Throughout this document, values are a machine-learned model's estimates of what the named functional would produce, not calculations or measurements. Some random noise has been added.

ML-HSE06 | Ti occupying one Ge site and a substitutional Hf atom in adjacent positions in the Ge (Fd-3m) lattice | neutral binding energy (referenced to the two isolated neutral defects, positive if pairing is favoured) | 1.3 eV
The defect-defect binding energy for a single Sc atom replacing Ce immediately neighbouring one Pt atom in an interstitial position in fluorite CeO2 (remark: all defects neutral), according to ML-HSE06, is about 2.51 eV.
Checked the ML-r2SCAN relaxed adhesion energy (work per area to split the interface, minimized over which surface keeps the impurity) for Nb(110) on anti-rutile-type Ti2N(111) with a sheet density of 1.3e15 S atoms per cm² where the two meet (remark: not checked against measurements) and got 1.9 J/m2.
Within ML-r2SCAN, the interface segregation energy (referenced to the dopant inside the semiconductor, negative if the best interface site attracts it) for an interstitial Co atom at the interface of Si(111) with an overlayer of Re (remark: an idealized interface) comes to about -3.5 eV.
